Estimated by a model fitted to DFT

ML-predicted r2SCAN+rVV10 run on orthorhombic Ti9Se2(100)/cubic tantalum carbide (100) junction finished: work of separation per unit area = 3.7 J/m²